Q: What does ML-r2SCAN+rVV10 give for Bi(0001) on a RuO2(101) substrate (remark: this method failed a lab check)?
A: The ideal work of separation (W_sep) is 0.76 J m⁻².

Task: estimate the ML-r2SCAN+rVV10 result for Pb(001) on an OsO2(101) substrate (remark: this method failed a lab check).
Answer: ideal work of separation (W_sep) 1.16 J m⁻²

Task: estimate the ML-r2SCAN+rVV10 result for CuAu(101) on a Sr-ended SrZrO3(101) substrate (remark: this method failed a lab check).
Answer: ideal work of separation (W_sep) 0.97 J m⁻²

Q: What does ML-r2SCAN+rVV10 give for Ca(111) on a Sc2O3(110) substrate (remark: this method failed a lab check)?
A: The ideal work of separation (W_sep) is 1.18 J m⁻².

Q: What does ML-r2SCAN+rVV10 give for Ni(001) on a KTaO3(110) substrate (remark: this method failed a lab check)?
A: The ideal work of separation (W_sep) is 1.39 J m⁻².

Task: estimate the ML-r2SCAN+rVV10 result for Mo(110) on a BaWO4(001) substrate (remark: this method failed a lab check).
Answer: ideal work of separation (W_sep) 1.26 J m⁻²

Task: estimate the ML-r2SCAN+rVV10 result for Ru(0001) on a Ti-ended Ti2AlN(0001) substrate (remark: this method failed a lab check).
Answer: ideal work of separation (W_sep) 6.09 J m⁻²

Task: estimate the ML-r2SCAN+rVV10 result for Sr(111) on an OsO2(110) substrate (remark: this method failed a lab check).
Answer: ideal work of separation (W_sep) 3.40 J m⁻²

Task: estimate the ML-r2SCAN+rVV10 result for Fe(110) on a tetragonal zirconia-type HfO2(101) substrate (remark: this method failed a lab check).
Answer: ideal work of separation (W_sep) 1.66 J m⁻²

Task: estimate the ML-r2SCAN+rVV10 result for Pd(111) on IrO2(100) (rutile structure) (remark: this method failed a lab check).
Answer: ideal work of separation (W_sep) 2.41 J m⁻²

Task: estimate the ML-r2SCAN+rVV10 result for Pt3Sn(111) on a WO2(111) substrate (remark: this method failed a lab check).
Answer: ideal work of separation (W_sep) 1.79 J m⁻²

Q: What does ML-r2SCAN+rVV10 give for Re(0001) on a K-ended KMgF3(001) substrate (remark: this method failed a lab check)?
A: The ideal work of separation (W_sep) is 0.30 J m⁻².

Task: estimate the ML-r2SCAN+rVV10 result for Pt(001) on TaB(111) (CrB structure) (remark: this method failed a lab check).
Answer: ideal work of separation (W_sep) 5.23 J m⁻²

Task: estimate the ML-r2SCAN+rVV10 result for Ru(0001) on a TiSi-ended Ti5Si3(10−11) substrate (remark: this method failed a lab check).
Answer: ideal work of separation (W_sep) 4.56 J m⁻²

Q: What does ML-r2SCAN+rVV10 give for RuAl(110) on a SnO2(100) substrate (remark: this method failed a lab check)?
A: The ideal work of separation (W_sep) is 2.40 J m⁻².

Task: estimate the ML-r2SCAN+rVV10 result for Pt(111) on a Mo2N(101) substrate (remark: this method failed a lab check).
Answer: ideal work of separation (W_sep) 3.79 J m⁻²